Machine-learning estimates, not calculations

[ML-predicted r2SCAN+rVV10] Pna21 MgGeN2(100) on P42/nmc ZrO2(101): separation work = 2.14 J/m²
[ML-predicted r2SCAN+rVV10] MgAu(100) (Pm-3m)/FeAl6(001) (Cmcm): separation work = 2.48 J/m²
[ML-predicted r2SCAN+rVV10] Pnma NiGe(011) on P63/mmc Li3As(10-11) (remark: this method failed a lab check: work of separation): separation work = 1.32 J/m²
[ML-predicted r2SCAN+rVV10] ZrNi3(0001) (P63/mmc)/platinum ditelluride (0001) (P-3m1): separation work = 1.99 J/m²
[ML-predicted r2SCAN+rVV10] TiRu(100) (Pm-3m)/BaCu2Se2(001) (Pnma) (remark: this method failed a lab check: work of separation): separation work = 3.04 J/m²
[ML-predicted r2SCAN+rVV10] Fm-3m ErSb(100) on Pa-3 ZnSe2(100) (remark: this method failed a lab check: work of separation): separation work = 0.98 J/m²
[ML-predicted r2SCAN+rVV10] zirconium diselenide (0001) (P-3m1)/RbNdSe2(10-11) (R-3m): separation work = 0.25 J/m²
[ML-predicted r2SCAN+rVV10] CuAu(101) on a Ca-terminated calcium zirconate (010) (orthorhombic perovskite type) substrate (remark: this method failed a lab check: a work of adhesion's change between two substrates): ideal work of separation (W_sep) = 1.02 J/m²
[ML-predicted r2SCAN+rVV10] FeNi(100) (P4/mmm)/LaMg3(111) (Fm-3m): separation work = 3.07 J/m²
[ML-predicted r2SCAN+rVV10] molybdenum disulfide (0001) (P63/mmc)/lanthanum oxyfluoride (100) (P4/nmm): separation work = 0.43 J/m²
[ML-predicted r2SCAN+rVV10] palladium diantimonide (111) (Pa-3)/calcium stannate (0001) (R-3) (remark: this method failed a lab check: work of separation): separation work = 0.85 J/m²
[ML-predicted r2SCAN+rVV10] PtSn(10-11) (P63/mmc)/NbRu(111) (P4/mmm): separation work = 3.76 J/m²